Properties predicted by machine learning for known or invented materials (not first-principles results):

Task: estimate the ML-r2SCAN meta-GGA result for Y2Pt2O7 (space group Fd-3m) (at 300 K).
Answer: isotopically pure lattice thermal conductivity 20.1 W/m-K

Q: What does ML-r2SCAN meta-GGA give for Ga and Ti on each other's sites in TiMn2Ga3 (space group Cmmm) (charge: 0)?
A: The ΔE for site exchange of a nearby atom pair is 1.11 eV.

Q: What does ML-r2SCAN+rVV10 give for Na$_{2}$LaYTe$_{4}$ (space group P2/m, no. 10) (remark: without LO-TO splitting)?
A: The highest optical phonon frequency at Γ is 177 1/cm.

Task: estimate the ML-r2SCAN meta-GGA result for melt-quenched amorphous SiTaMgSrO$_{x}$ (Si:Ta:Mg:Sr = 33:31:20:16) (remark: a learned potential made the glass).
Answer: energy of formation per atom -3.03 eV/atom

Task: estimate the ML-r2SCAN+rVV10 with HSE06 band edges result for the niobium (110)/single-layer α-In$_{2}$Se$_{3}$ (octahedral indium down) contact (remark: this method failed a lab check).
Answer: n-type SBH 0.37 eV

Q: What does ML-HSE06 hybrid DFT give for a W dopant on a Ta site in anosovite-type Ta$_{3}$N$_{5}$ (remark: further charges may be stable)?
A: The (+/0) donor level above the valence band is 2.12 eV.

Task: estimate the ML-HSE06 hybrid DFT result for Ca4Ti4GePb3O20 (space group P1).
Answer: predicted VBM–CBM gap 3.05 eV

Q: What does ML-r2SCAN+rVV10 give for the (010) surface of Fe$_{2}$NiZnN (space group Cmmm, no. 65)?
A: The specific surface energy is 1.91 J m-2.

Q: What does ML-r2SCAN meta-GGA give for BaZn$_{2}$In$_{2}$Ni$_{3}$ (space group I4mm, no. 107)?
A: The plasma frequency ω$_{p}$ is 4.26 eV.

Q: What does ML-r2SCAN meta-GGA give for P$_{3}$In$_{4}$ (space group R-3m, no. 166)?
A: The predicted VBM–CBM gap is 0.00 eV.

Task: estimate the ML-r2SCAN meta-GGA result for a neutral O vacancy in ZnTeO$_{4}$ (space group P2$_{1}$/c, no. 14) (O-rich chemical potentials).
Answer: formation enthalpy 1.97 eV

Task: estimate the ML-r2SCAN+rVV10 with HSE06 band edges result for a gallium (010) coating on beryllium oxide (10−10).
Answer: n-type SBH 5.27 eV

Q: What does ML-HSE06 hybrid DFT give for Zn2SnHg2F17 (space group I4mm)?
A: The predicted VBM–CBM gap is 0.16 eV.

Task: estimate the ML-vdW-DF3-opt2 result for Ti$_{2}$Nb$_{3}$Ga$_{3}$ (space group P6$_{3}$/mcm, no. 193).
Answer: enthalpy of formation -0.43 eV/atom

Task: estimate the ML-r2SCAN+rVV10 result for trigonal hafnium ditelluride (0001) on top of cubic ScPt (111) (remark: this method failed a lab check).
Answer: interfacial work of separation 1.17 J m-2

Q: What does ML-HSE06 with spin–orbit coupling give for MgS0.5Se0.4375Te0.0625/In0.1875Al0.625Ga0.1875As0.4375Sb0.5625 on In0.625Al0.375As(001) (remark: this method failed a lab check)?
A: The valence-band offset (MgS$_{0.5}$Se$_{0.4375}$Te$_{0.0625}$ minus In$_{0.1875}$Al$_{0.625}$Ga$_{0.1875}$As$_{0.4375}$Sb$_{0.5625}$) is -1.91 eV.

Q: What does ML-r2SCAN+rVV10 give for GeTeSe (space group P1, no. 1)?
A: The predicted VBM–CBM gap is 0.63 eV.

Task: estimate the ML-r2SCAN+rVV10 result for Bi$_{2}$CuLuO$_{6}$ (space group Aea2, no. 41).
Answer: predicted VBM–CBM gap 0.43 eV

Task: estimate the ML-r2SCAN meta-GGA result for a neutral P vacancy in LaSiAsP$_{2}$ (space group Pna2$_{1}$, no. 33) (P-rich chemical potentials).
Answer: formation enthalpy 2.00 eV

Task: estimate the ML-r2SCAN+D3 result for melt-quenched amorphous Ge–Sb–Te–S (37 at.% Ge, 8 at.% Sb, 29 at.% Te and 26 at.% S) (remark: a learned potential made the glass).
Answer: predicted electronic band gap ignoring tail states 1.24 eV

Q: What does ML-r2SCAN meta-GGA give for the (110) surface of half-Heusler YPtBi?
A: The specific surface energy is 1.12 J m-2.

Q: What does ML-r2SCAN meta-GGA give for dilute-limit Pt incorporation in fcc Rh?
A: The solution energy E$_{sol}$ (elemental solute reference) is -0.08 eV.

Q: What does ML-r2SCAN+rVV10 give for the (011) surface of SrHfSe3 (space group Pnma)?
A: The ionisation energy is 5.61 eV.

Task: estimate the ML-r2SCAN meta-GGA result for MnZrSi$_{4}$ (space group P4/mmm, no. 123).
Answer: predicted VBM–CBM gap 0.00 eV

Q: What does ML-r2SCAN meta-GGA give for melt-quenched amorphous SiLaAlO$_{x}$ (Si:La:Al = 46:42:12) (remark: a learned potential made the glass)?
A: The predicted bandgap energy with band tails included is 4.51 eV.

Task: estimate the ML-HSE06 hybrid DFT result for melt-quenched amorphous TaSiTiO$_{x}$ (Ta:Si:Ti = 68:26:6) (remark: a learned potential made the glass).
Answer: predicted bandgap energy with band tails included 4.70 eV

Task: estimate the ML-HSE06 hybrid DFT result for the (110) surface of K$_{2}$YbCl$_{4}$ (space group I4/mmm, no. 139) (from the bulk band edges).
Answer: ionisation energy 4.27 eV

Task: estimate the ML-r2SCAN+rVV10 result for cubic lead titanate (110) on top of hexagonal ruthenium (10-10) (remark: this method failed a lab check).
Answer: interfacial work of separation 2.18 J m-2

Q: What does ML-r2SCAN meta-GGA give for NiRh3Co16Ga4 (space group P-43m)?
A: The ρ(300 K) is 19.9 μΩ cm.

Task: estimate the ML-HSE06 with spin–orbit coupling result for GaAs0.1875P0.8125/In0.25Al0.75P on In0.25Al0.75P(001) (remark: this method failed a lab check).
Answer: conduction-band offset (In$_{0.25}$Al$_{0.75}$P minus GaAs$_{0.1875}$P$_{0.8125}$) -0.27 eV

Q: What does ML-BEEF-vdW, on RPBE's structures give for the (110) surface of FeB$_{4}$ (space group Pmmn, no. 59)?
A: The adsorption energy ΔE$_{ads}$ of OOH calculated with the BEEF-vdW functional is 2.93 eV.

Task: estimate the ML-r2SCAN+rVV10 result for orthorhombic zinc monoarsenide (010) on top of cubic cobalt disilicide (110), fit 3 (remark: this method failed a lab check).
Answer: interfacial work of separation 1.77 J m-2